Surrogate-model predictions

{"compound": "baddeleyite (ZrO2)", "system": "substitutional Ba on the Zr site adjacent to the W-on-Zr substitution", "method": "estimated HSE06", "binding energy (positive if they attract) (Ba_Zr(-2) + W_Zr(+1) → Ba_Zr–W_Zr(-1)) [eV]": 0.7}
{"compound": "rutile SnO2", "space_group": "P42/mnm", "system": "F_O-Fe_Sn complex", "method": "surrogate HSE06", "binding energy associated with F_O(+1) + Fe_Sn(0) → F_O–Fe_Sn(+1) [eV]": 0.21}
{"compound": "α-Al2O3", "space_group": "R-3c", "system": "P_O-Zr_Al pair", "method": "surrogate HSE06", "equilibrium binding energy at mid-gap [eV]": 1.09}
{"compound": "wurtzite GaN", "system": "interstitial F atom in the first coordination shell of N on the Ga sublattice", "method": "ML-predicted HSE06", "equilibrium binding energy at the conduction band's bottom [eV]": 0.64}
{"compound": "beta-Ga2O3", "system": "S occupying one O site with interstitial Fe as its nearest neighbour", "method": "ML-predicted HSE06", "energy lowering upon pairing, S_O(0) + Fe_i(+2) → S_O–Fe_i(+2) [eV]": 0.14}
{"compound": "Hf0.5Zr0.5O2 in hafnia's polar orthorhombic form, with Hf and Zr in alternate (001) planes", "system": "complex of La occupying one Zr site and the S-on-O substitution at nearest-neighbour separation", "method": "ML-estimated HSE06", "fixed-charge binding energy (q = +1) [eV]": 0.73}
{"compound": "ferroelectric orthorhombic HfO2", "system": "complex of a N atom occupying an O site and Sc substituting for Hf", "method": "ML-HSE06", "binding energy of the pair in charge state +3 [eV]": 1.38}
{"compound": "wurtzite ZnO", "system": "S atom occupying an O site beside C replacing an O atom", "method": "ML-estimated HSE06", "neutral binding energy [eV]": 0.44}
{"compound": "4H-SiC", "system": "Te_C-Cr_i pair", "method": "surrogate HSE06", "binding energy (positive if they attract) (Te_C(0) + Cr_i(+1) → Te_C–Cr_i(+1)) [eV]": 1.02}
{"compound": "wurtzite AlN", "system": "complex of Te substituting for N and a N interstitial", "method": "ML-predicted HSE06", "binding energy at E_F = the valence band's top [eV]": -0.45}
{"compound": "silicon", "system": "interstitial Fe beside a Pd_Si substitution", "method": "ML-HSE06", "association energy for Pd_Si(-1) + Fe_i(0) → Pd_Si–Fe_i(-1) [eV]": 0.88}
{"compound": "alpha-quartz SiO2", "space_group": "P3221", "system": "Mg at a site normally held by Si as a nearest neighbour of the Ba-on-Si substitution", "method": "ML-estimated HSE06", "complex binding energy with E_F at the conduction band's bottom [eV]": -2}
{"compound": "argutite (GeO2)", "system": "vanadium interstitial defect paired with a Mn interstitial defect", "method": "ML-hybrid DFT (HSE06)", "binding energy for Mn(i)^{+2} + vanadium(i)^{+2} -> (Mn(i)–vanadium(i))^{+4} (positive means attraction) [eV]": -0.6}
{"compound": "bixbyite In2O3", "system": "Be atom occupying an In site next to Mg at an In site", "method": "surrogate HSE06", "complex binding energy for total charge -2 [eV]": -0.33}